Properties predicted by machine learning for materials that may not exist

Compound  Space group  System  Method  Remark  Result
Cs4SiTe4  P-43n  vacancy on the Te sublattice  ML-DD-RSH-CAM  further charges may be stable  (1-/0) defect level above the top of the valence band 3.13 eV
AuRhScZn  I-4m2  -  ML-DFT-r2SCAN  -  predicted Eg 0.00 eV
IrRhTi(110) slab  Imma  -  ML-DFT-r2SCAN  -  surface formation energy 2.40 J m-2
CALYO  P-1  -  ML-DFT-r2SCAN  -  r2SCAN-BTE orientationally averaged lattice thermal conductivity at 300 K in the isotopically pure limit 4.7 W m-1 K-1
Cu2LiP  P6_3/mmc  -  ML-DFT-r2SCAN  -  predicted Eg 0.00 eV
NbSn2/Cd2SeTe(110) Schottky junction  -  -  ML-DFT-r2SCAN  -  interface energy E_int 0.77 J m-2
nickel nitride  P-1  -  ML-r2SCAN, quasi-harmonic to first order  -  average linear CTE at 300 K (r2SCAN) 10.1 10⁻⁶/K
ZrSnO3  P4mm  -  ML-r2SCAN+U  -  predicted Eg 1.86 eV
Au4In4La3  Immm  -  ML-DFT-r2SCAN  -  ΔEf -0.76 eV atom⁻¹
tetragonal hafnium tetrafluoride  -  -  ML-DFT-HSE06  -  high-frequency dielectric constant ε∞ 2.55
As2O7W(001) slab  P2_1/c  -  ML-r2SCAN+U  -  surface formation energy 0.35 J m-2
non-crystalline Sr13P71N16 (density 3.260 g/cm³)  -  -  ML-r2SCAN+rVV10  a learned potential made the glass  formation energy relative to the pure elements -0.13 eV atom⁻¹
Sr4P2O(001) contacted by NbGa3(001)  -  -  ML-r2SCAN+rVV10 with HSE06 band edges  this method failed a lab check  electron Schottky barrier 0.42 eV
Ca4Rb3S4Te4V  C2/c  temperature: 300  ML-r2SCAN+rVV10  -  r2SCAN-BTE orientationally averaged lattice thermal conductivity at 300 K in the isotopically pure limit 0.81 W m-1 K-1
Al2CuSbSe2  I-4m2  -  ML-DFT-r2SCAN  -  r2SCAN-BTE orientationally averaged lattice thermal conductivity at 300 K in the isotopically pure limit 8.6 W m-1 K-1
Ga3Rh4Ti(101) slab  I4/mmm  -  ML-DFT-r2SCAN  -  WF 4.60 eV